Formula  Space group  Method  Hole mass [m_e]
monoclinic Cd₂TeO₅  C2/c, no. 15  ML-DFT (r2SCAN)  2.66
rhombohedral WCo₂Na₂O₆  R3m, no. 160  ML-r2SCAN+U  5.6
monoclinic SnGaBiO₅  C2/c, no. 15  ML-DFT (r2SCAN)  1.77
rhombohedral Pb₈InRb₅  R3̄m, no. 166  ML-DFT (r2SCAN)  0.258
Cs6Ca6La4Bi5As9  I4/m  ML-r2SCAN+rVV10  1.55
orthorhombic MnMg₂BaS₄  Cmcm, no. 63  ML-r2SCAN+rVV10  2.14
monoclinic Sn₂Pt₂SeS  P2₁, no. 4  ML-DFT (r2SCAN)  0.35
Li2HgSF2  Cmc21  ML-r2SCAN+rVV10  2.36
monoclinic Y₃SiTe₆  C2/m, no. 12  ML-DFT (r2SCAN)  1.18
trigonal PuScRbCl₆  P3̄1c, no. 163  ML-r2SCAN+U+rVV10  34
trigonal CaSbAsO₆  P312, no. 149  ML-DFT (r2SCAN)  6.8
trigonal RbCrS₂O₈  P3̄, no. 147  ML-r2SCAN+U  11.4
triclinic C₂B₅Cl₃NaO₄PS  P1̄, no. 2  ML-r2SCAN+rVV10  7.2
Y2BeO4  P21/c  ML-DFT (r2SCAN)  3.3
Ag3NbTe3S  R3m  ML-r2SCAN+rVV10  0.50
Mn11H10O5  P21  ML-r2SCAN+rVV10  6.5
tetragonal Sr₃GeF₈  I4/mmm, no. 139  ML-r2SCAN+rVV10  4.0
Mn3SiSe5  P21212  ML-r2SCAN+rVV10  1.91
cubic NiMgGeO₄  P23, no. 195  ML-r2SCAN+U  8.6
rhombohedral TeS₂  R3̄, no. 148  ML-r2SCAN+rVV10  0.77
NaEr(PO4)F  C2/m  ML-DFT (r2SCAN)  6.8
monoclinic NpBe₂Cs₃Se₆  C2/m, no. 12  ML-r2SCAN+rVV10  3.8
RbY3Hf2O9  P21/m  ML-r2SCAN+rVV10  4.0
triclinic C₂₆H₃₄N₄  P1̄, no. 2  ML-r2SCAN+rVV10  7.2